At the ML-r2SCAN+rVV10 with HSE06 band edges level, WSe<sub>2</sub>(0001) with a BaSrTi<sub>2</sub>O<sub>6</sub>(110) [perovskite (100)] overlayer shows a valence offset (film less substrate) of -1.7 eV.

According to ML-r2SCAN+rVV10, Y<sub>8</sub>SnGe<sub>3</sub>BiTe<sub>8</sub> (R-3m, rhombohedral) has a plasma frequency of 2.0 eV.

At the ML-r2SCAN with HSE06 band edges level, Ge(111) covered by LaZn<sub>4</sub> (remark: this method failed a lab check) shows an electron barrier of 0.5 eV.

According to ML-r2SCAN meta-GGA, a dilute Au solute in Ti (P63/mmc) has a heat of solution from its element of -0.9 eV.

According to ML-r2SCAN meta-GGA, Y<sub>3</sub>Cu<sub>3</sub>P<sub>4</sub> (R-3m, rhombohedral) has a formation energy of -1.2 eV per atom.

According to ML-BEEF-vdW, on RPBE's structures, the (11-23) surface of Zr<sub>3</sub>Mg (R-3c, rhombohedral) has an adsorption energy of S by BEEF-vdW of -3.5 eV.

According to ML-HSE06 hybrid DFT, Ni replacing Sn in RaSnTeO<sub>6</sub> (P312, trigonal) (remark: further charges may be stable) has a transition level above valence band (0/-1) of 1.9 eV.

According to ML-r2SCAN and r2SCAN+rVV10, NaScSnSb4Te9 (P-1) has an electronic permittivity of 21.